As₂NaSi₅ (C2/m, no. 12); ML-r²SCAN and r²SCAN+rVV10; static dielectric constant: 13
Ga₃GeMgP₅ (I4̄2d, no. 122), at 300 kelvin; ML-r²SCAN; isotopically pure lattice thermal conductivity: 38 W/(m K)
Mo-terminated Mo₂B(001) (CuAl2 type)/Au(001) interface; ML-r²SCAN+rVV10 (remark: this method failed a lab check); work of separation: 3.9 J/m²
ScGa3As4 (Cm), Sc migration by the vacancy mechanism, charge: 3, path: the easiest; ML-r²SCAN on a learned potential's paths; migration barrier: 1.0 eV
Al₂BeP₄Si(110) surface (I4̄2m, no. 121); ML-r²SCAN+rVV10; surface energy: 1.2 J/m²
InZr5S8 (C2/m), (22-1) surface; ML-r²SCAN; surface energy: 0.5 J/m²
Ca2In3Bi3 (Pmmm), (101) surface; ML-r²SCAN; surface energy: 0.4 J/m²
AsSb₃Se₆(102̄) surface (P2₁/m, no. 11); ML-r²SCAN+D4; ionization potential: 5.0 eV
ZnCuSi (P-62m); ML-GGA-PBEsol; shear modulus: 40 GPa
Ga₃Pt₁₂V (P4/mmm, no. 123); ML-r²SCAN; shear modulus: 85 GPa
CaHg₆La (P6̄m2, no. 187); ML-r²SCAN; formation energy: -0.5 eV per atom
ordered Ga₀.₂₅Al₁.₇₅O₃ (R3̄, no. 148), Na at an interstitial site; an ML model of the study of a defect (r²SCAN, against HSE06's band edges, with one trapped carrier's self-interaction removed) (remark: further charges may be stable); defect's formation energy in mid-gap, under the growth that favours it: 4.2 eV
amorphous SiO₂/HfO₂ with a mixed-oxide dipole layer (50% Cs, 50% Gd); ML-r²SCAN (remark: a learned potential made the glass; this method failed a lab check; the HfO2 is largely crystalline); threshold shift: -1.19 V
Ge₂Sb₂Se₅ (P3̄m1, no. 164), interstitial Ge (Geᵢ) diffusion, ion charge: 1, path: the easiest; ML-r²SCAN on a learned potential's paths; migration barrier: 0.7 eV
orthorhombic Ba₂In₂O₅(100)/trigonal Hf₂N₂S(0001) heterostructure; ML-r²SCAN+rVV10 with HSE06 band edges; valence offset (film less substrate): -0.2 eV
Sr2BeSi2O7 (C2/c); ML-r²SCAN; mean electron effective mass: 0.5 electron masses
GeNiO₂(121̄) surface (P2₁/c, no. 14); ML-RPBE; adsorption energy of C by RPBE: 4.2 eV
CuS on 3C-SiC(110); ML-r²SCAN; interface energy: 1.6 J/m²
CdTiO3 (R3c); ML-HSE; formation energy: -2.4 eV per atom
Ga₇N₁₀Sm₂₁W₂ (P3̄m1, no. 164); ML-r²SCAN (remark: without LO-TO splitting); highest zone-center phonon frequency: 501 cm⁻¹
P₆S₂₆Te₃V₆ (C2/m, no. 12); ML-r²SCAN+rVV10 (remark: without LO-TO splitting); highest zone-center phonon frequency: 626 cm⁻¹
BaCdF₁₀Li₂Zn₂ (P2₁/m, no. 11); ML-HSE; electronic permittivity: 2.2
AmO₉V₃ (P2₁/m, no. 11), at 300 kelvin; ML-r²SCAN; isotopically pure lattice thermal conductivity: 2.7 W/(m K)
ML WSSe (Se side down)/TiN(100); ML-r²SCAN+rVV10; unrelaxed work of separation: 0.6 J/m²